Machine-learning estimates, not calculations

## o-HfO2 (Pca21), Co_i-Li_i complex
ML-estimated HSE06 results
binding energy when E_F lies at the conduction band's bottom: 0.33 eV